Neural-network predictions for possibly hypothetical materials.

With ML-hybrid DFT (HSE06), we obtain for Ba10N5ClF4 (R-3m) a reflectance R (hν < Eg) of 0.13.